Estimated by a model fitted to DFT

At the ML-estimated HSE06 level, Zn on Zr's site next to interstitial N in monoclinic ZrO2 shows an equilibrium binding energy at mid-gap of 1.29 eV.

According to ML-predicted HSE06, C substituting Al and migrating via a Al vacancy carrying total charge -2 in AlN in P63mc (wurtzite) has a migration barrier of 2.97 eV.